Estimated by a model fitted to DFT

B2 HoRh(111) deposited on cubic ScAl3(111) / ML-predicted r²SCAN+rVV10 / work of separation: 3.3 J/m²